Rough figures, taken from calculations and perturbed at random

compound	space group	case	functional	remark	result
alpha-Al2O3	R-3c	first-neighbour pair formed by substitutional Y on the Al site and the Y-on-Al substitution	approximate HSE06	-	charge-conserving binding energy for Y_Al(0) + Y_Al(+1) → Y_Al–Y_Al(+1) 0.05 eV
monoclinic HfO2	P21/c	Sc_Hf substitutional defect paired with a vacancy on the O sublattice at nearest-neighbour distance	approximate HSE06	-	charge transition level (+2/+1) below the conduction band minimum 4.71 eV
Si2N2O	Cmc21	nearest-neighbor pair of substitutional B on the Si sublattice and an Al atom occupying a Si site	approximate HSE06	-	binding energy (positive if they attract) (Al_Si(-1) + B_Si(-1) → Al_Si–B_Si(-2)) -0.71 eV
zinc-blende GaSb	-	Ga-on-Sb substitution directly beside a vacancy left by a missing Sb atom	approximate HSE06	Ga_Sb–v_Sb(-3) can rearrange into a lower defect; the host may rearrange around Ga_Sb–v_Sb(-3); Ga_Sb–v_Sb can rearrange into a lower defect	E_C − ε(-1/-3) -0.37 eV